ML-r2SCAN+rVV10 on a learned potential's paths gives Be interstitial migration in beryllium telluride in P63mc (ion charge: 2, path: the easiest) an E_mig of 0.23 eV.
ML-r2SCAN on a learned potential's paths gives Ni vacancy (V_Ni) diffusion in Sn4Ni3 in C2/m (path: the easiest) an E_mig of 1.23 eV.
ML-HSE06 on a learned potential's paths gives O interstitial migration in Hf2BiPrO7 in R3 (path: the easiest) an E_mig of 1.51 eV.
ML-HSE06 on a learned potential's paths gives Zn vacancy (V_Zn) diffusion in GaLaZn4O7 in P63/mmc (ion charge: 2, path: the easiest) an E_mig of 1.11 eV.